Al0.125Ga0.875As/AlAs0.625Sb0.375 on GaAs(001); ML-HSE06 + SOC (remark: this method failed a lab check); electron barrier from the first layer into the second layer: 0.0 eV
AlP/AlAs0.3125P0.6875 on ZnSe0.375Te0.625(001); ML-HSE06 + SOC (remark: this method failed a lab check); electron barrier from the first layer into the second layer: 0.1 eV
interface of InAs with GaAs1−xSbx (x = 0.5), strained to GaAs (001); ML-HSE06 + SOC (remark: this method failed a lab check); electron barrier from the first layer into the second layer: 0.8 eV
interface of InxAl1−xAs (x = 0.6875) with GaSb, strained to InP (001); ML-HSE06 + SOC (remark: this method failed a lab check); electron barrier from the first layer into the second layer: 0.6 eV
interface of In0.125Ga0.875As0.6875P0.3125 with AlxGa1−xAs (x = 0.625), strained to GaAs (001); ML-HSE06 + SOC (remark: this method failed a lab check); electron barrier from the first layer into the second layer: 0.3 eV
interface of InxGa1−xP (x = 0.375) with AlSb, strained to InP (001); ML-HSE06 + SOC (remark: this method failed a lab check); electron barrier from the first layer into the second layer: 0.4 eV
interface of InxGa1−xAs (x = 0.9375) with GaAs1−xSbx (x = 0.9375), strained to InAs (110); ML-HSE06 + SOC (remark: this method failed a lab check); electron barrier from the first layer into the second layer: 0.9 eV
interface of In0.5625Al0.4375As0.6875Sb0.3125 with AlSb, strained to In0.75Al0.25As (001); ML-HSE06 + SOC (remark: this method failed a lab check); electron barrier from the first layer into the second layer: 0.5 eV